Sc2GaN3 [Ama2] / ML-HSE06 / high-frequency dielectric constant: 6.6